Machine-learning estimates, not calculations

Compound & Symmetry & System & Theory & Remark & Result \\
\hline
HfZrO4 & Pc & C_i interstitial beside silicon at a hafnium site, an ordered alloy & ML-estimated HSE06 & shallow levels aren't counted & +4/+2 ionization level above the VBM 2.91 eV \\
monoclinic ZrO2 & - & Sr on the Zr sublattice in the first coordination shell of the C-on-Zr substitution & ML-HSE06 & - & energy lowering upon pairing, C_Zr(0) + Sr_Zr(-2) → C_Zr–Sr_Zr(-2) 1.11 eV \\